| compound | space group | method | result |
|---|---|---|---|
| Na<sub>4</sub>Mg<sub>3</sub>Ni<sub>2</sub>WO<sub>10</sub> | P-1 | ML-HSE06 | high-frequency dielectric constant ε<sub>∞</sub> 3.5 |
| (O<sub>2</sub>)IrF<sub>5</sub> | C2 | ML-r²SCAN+rVV10 and HSE06 | high-frequency dielectric constant ε<sub>∞</sub> 3.5 |
| Ac<sub>3</sub>Si<sub>6</sub>N<sub>11</sub> | P4bm | ML-r2SCAN | high-frequency dielectric constant ε<sub>∞</sub> (r2SCAN) 5.0 |
| RbInS<sub>3</sub> | Cc | ML-r2SCAN | high-frequency dielectric constant ε<sub>∞</sub> (r2SCAN) 4.2 |
| InNb3O9 | C2/c | ML-r2SCAN | high-frequency dielectric constant ε<sub>∞</sub> (r2SCAN) 3.3 |
| AgCrSiTe<sub>4</sub> | C2/c | ML-r²SCAN and PBEsol+U | high-frequency dielectric constant ε<sub>∞</sub> 17 |
| BiOS | I-42m | ML-r2SCAN | high-frequency dielectric constant ε<sub>∞</sub> (r2SCAN) 9 |
| BaSb<sub>2</sub>Se<sub>4</sub> | Cmcm | ML-HSE06 | high-frequency dielectric constant ε<sub>∞</sub> 15 |